# Approximate values from a learned model for known or invented materials (not calculations)

I4/mcm Cr5B3(101) on Fm-3m BaF2(111) was studied in ML-r2SCAN+rVV10 (remark: this method failed a lab check), where its W$_{sep}$ equals 1.0 J m⁻².
Within ML-r2SCAN+rVV10, orthorhombic CsAg$_2$Cl$_3$ in Immm, No. 71 is found to have an electron effective mass m* of 0.4 m₀.
Ca3PdSc3Si2 in P-62m was studied in ML-r²SCAN, where its predicted energy gap equals 0.0 eV.
a tetragonal FeRh$_5$Al$_4$(113) slab in P4/mmm, No. 123 was studied in ML-r²SCAN, where its energy of adsorption of CH$_3$ (r²SCAN meta-GGA) equals 0.3 eV.
Within ML-r2SCAN and r2SCAN+rVV10, Pb3S2O in P-421m is found to have an electronic part of the relative permittivity (ε$_{el}$) of 10.
Within ML-r²SCAN, orthorhombic SrBO$_2$F in Pbca, No. 61 is found to have an electronic contribution to the dielectric constant from r2SCAN of 2.5.
Within ML-r²SCAN, YPd4ZnAl2 in R-3m is found to have an intraband plasma frequency of 5.6 eV.
Within ML-r2SCAN+rVV10, tetragonal Ba$_4$MgAl$_{33}$In$_{11}$Ga$_3$ in P4/mmm, No. 123 is found to have an intraband plasma frequency of 4.4 eV.
F-43m ZnS(110) on Pnna GeAsSe(001) was studied in ML-r2SCAN+rVV10 with HSE06 band edges, where its band offset VBM(ZnS) − VBM(GeAsSe) equals -0.5 eV.
orthorhombic CdTbB in Pnma, No. 62 was studied in ML-r²SCAN, where its ρ(300 K) equals 43 μΩ-cm.
The Ga_Ir–Ir_Ga double antisite in trigonal SmIrGa$_4$ in P-3m1, No. 164 (charge: 0) was studied in ML-r²SCAN, where its formation energy of a close antisite pair equals 1.4 eV.
Within ML-r2SCAN+rVV10 with HSE06 band edges, a S antisite on the Pt site in orthorhombic NaPtPaS$_3$ in Cmcm, No. 63 (remark: further charges may be stable) is found to have a (0/-) defect level above the top of the valence band of 0.9 eV.
a film of TiN(001) on Hf-terminated SrHfO$_3$(010) was studied in ML-r2SCAN+rVV10 with HSE06 band edges, where its barrier height Φ$_{Bn}$ equals 1.5 eV.
Within ML-r2SCAN with HSE06's shift, amorphous hafnium titanium silicon oxide (Hf$_{0.79}$Ti$_{0.11}$Si$_{0.1}$O$_2$) (remark: a learned potential made the glass; this method failed a lab check) is found to have a predicted Tauc-plot optical bandgap of 4.4 eV.
MgAl2Se4 in I-42m was studied in ML-r2SCAN+rVV10, where its effective mass (holes) equals 1.2 m₀.
Within ML-r²SCAN, a neutral missing Hg atom in orthorhombic Ti$_5$HgB$_8$ in Pmmm, No. 47 (Hg-rich conditions) is found to have a ΔE$_f$ of 0.8 eV.
monoclinic Mo$_2$B$_9$P$_{13}$ in C2, No. 5 was studied in ML-r²SCAN, where its shear modulus G equals 145 GPa.
Within ML-r2SCAN+rVV10, Fm-3m NaCl(100) on Pm-3m ZrRu(100) (remark: this method failed a lab check) is found to have a W$_{sep}$ of 0.9 J m⁻².
monoclinic Ca$_3$Lu$_2$Zr$_3$Ti$_2$O$_{16}$ in C2/m, No. 12 was studied in ML-r²SCAN, where its electron effective mass m* equals 2.2 m₀.
triclinic Ba$_{21}$In$_2$Ge$_{28}$Te$_8$S$_5$ in P1, No. 1 was studied in ML-HSE, where its electronic part of the relative permittivity (ε$_{el}$) equals 9.
a film of Cu(111) on MoSi$_2$(001) was studied in ML-r2SCAN+rVV10 (remark: this method failed a lab check), where its W$_{sep}$ equals 3.3 J m⁻².
YAcO₃ in R3c, #161 was studied in ML-r²SCAN, where its electronic part of the relative permittivity (ε$_{el}$) equals 4.1.
Within ML-r2SCAN+rVV10, CaO(100) (Fm-3m) covered by GaF$_3$(01-12) (R-3c) (remark: this method failed a lab check) is found to have a W$_{sep}$ of 0.4 J m⁻².
Within ML-r2SCAN with hybrid band edges, amorphous Y2Zr2O7 on Ge (remark: a learned potential made the glass; this method failed a lab check) is found to have a CBO (Y$_2$Zr$_2$O$_7$ minus Ge) of 2.4 eV.